Task: estimate the ML-r2SCAN result for Pr11Y5O24 (C2, #5).
Answer: effective mass of electrons 0.6 m_e

Q: What does an ML model of a dielectric-dependent hybrid + SOC give for a β-Ga1.75In0.25O3/β-Al1.25In0.25Ga0.5O3 heterostructure on β-AlGaO3(−201) (remark: this method failed a lab check)?
A: The valence-band offset (β-In0.25Ga1.75O3 minus β-Al1.25In0.25Ga0.5O3) is 0.3 eV.